These notes report only estimates from a machine-learned model of what the named methods would give, not calculations or measurements. Some random noise has been added.

According to ML-estimated HSE, the binding energy of the complex for neutral pair from neutral constituents (> 0 is attractive) for the F–N complex (F_i–N_S) in 2H-WS2 equals 1.24 eV.
We consider the Mg_Ge substitutional defect at the junction of strontium monosilicide (relaxed from COD 1538529) and germanium(001) (remark: an idealized interface), for which the ML-estimated r²SCAN interfacial segregation energy is -1.5 eV.
In the case of magnesium at a site normally held by Si located at the silicon(111)/lithium boundary (remark: an idealized interface), the dopant segregation energy (positive if the dopant prefers the semiconductor interior to every interface site) from ML-estimated r²SCAN is -1.89 eV.
When the (Se_{Si}–Co_{Si}) defect complex in Si is treated with ML-estimated HSE, the pairing energy (neutral pair from neutral constituents, positive means attraction) is 2.0 eV.
The ML-estimated r²SCAN functional places the bulk-to-interface segregation energy for a single boron atom replacing Si at the buried interface of Er$_2$Pt-covered silicon(001) (remark: an idealized interface) at about -1.29 eV.
In ML-estimated HSE, the association energy (energy cost of separating the pair) for neutral defects associated with the vacancy-Pd pair (Va<sub>Ge</sub>–Pd<sub>Si</sub>) in zinc blende Si<sub>0.5</sub>Ge<sub>0.5</sub> (alloy in an ordered configuration) is about 2.3 eV.
In the case of the complex formed when one iron atom in an interstitial position joins a vacancy decorated with one Se on adjacent substitutional sites in Si (remark: all defects neutral), the binding energy of the added interstitial from ML-estimated HSE is about 3.13 eV.
The ML-estimated HSE functional places the pairing energy (neutral pair from neutral constituents, energy cost of separating the pair) for Sr replacing Ge adjacent to Ba replacing Si in zinc-blende Si0.5Ge0.5 (ordered alloy phase) at about 2.42 eV.
The ML-estimated r2SCAN+rVV10 data give the relaxed work of separation (cost per unit area of detaching the film, with the impurity on the more favourable face) for an overlayer of nickel monoaluminide (110) on Ti-terminated titanium diboride (0001) with 3.4e14 atoms/cm² of boron at the buried interface (remark: this method has passed no lab check, and failed one on pairs that react) as about 4.3 J/m^2.
The short answer is that the ML-estimated r²SCAN relaxed separation work (lower of the values for leaving the impurity on the film or on the substrate) for the rhodium(001)/zinc aluminate (001) stack with hydrogen at 0.33 monolayer coverage between the layers (remark: not checked against measurements) is about 0.7 J/m^2.
